Formula; Symmetry; System; Theory; Remark; Result
CuPtRhTi; I-4m2, No. 119; -; ML-r2SCAN meta-GGA; -; bulk modulus B 222 GPa
I4/mcm Hf2Si(101) on P63/mmc MoS2(0001); -; -; ML-r2SCAN+rVV10; this method failed a lab check; work of separation W_sep 1.23 J/m2
GeBrF5; P-1, No. 2; -; ML-PBE0; without LO-TO splitting; highest-frequency Γ mode without LO–TO splitting 715 1/cm
SnHfSrS5; C2/c, No. 15; temperature: 300; ML-r2SCAN meta-GGA; -; isotopically pure average lattice thermal conductivity at 300 K (r2SCAN, BTE) 1.21 W m-1 K-1
Ti(0001)/1L PtSe2 junction; -; -; ML-r2SCAN+rVV10; -; work per unit area to rigidly separate the interface 3.93 J/m2
SnAg2TeS2; P3m1, No. 156; -; ML-r2SCAN+rVV10; -; modulus of rigidity (G) 11.2 GPa
KCl(110) with a Tl(0001) overlayer; -; -; ML-r2SCAN+rVV10 with HSE06 band edges; -; n-SBH 2.48 eV
(1 1 0) BeMgO2 surface; I-42d, No. 122; from the bulk band edges; ML-HSE06 hybrid DFT; -; ionization potential (IP) 7.06 eV
amorphous SiO2/HfO2 with an oxide layer of 75% Ho and 25% Mg; -; -; ML-r2SCAN meta-GGA; "a learned potential made the glass; this method failed a lab check; the HfO2 is largely crystalline"; Vt shift -0.348 V
(0 0 1) Ca3B2O6 surface; Pnnm, No. 58; -; ML-r2SCAN meta-GGA; -; γ_surf 0.88 J/m2
β-CuSCN; P63mc, No. 186; Cl dopant on a S site; an ML model of the study of a defect (r2SCAN, against HSE06's band edges); further charges may be stable; ΔHf of the defect at EF = E_VBM + Eg/2 in its most favorable growth limit 0.86 eV
Ba3Ni/a-Al2O3; -; -; ML-r2SCAN meta-GGA; a learned potential made the glass; unrelaxed Wad 2.21 J/m2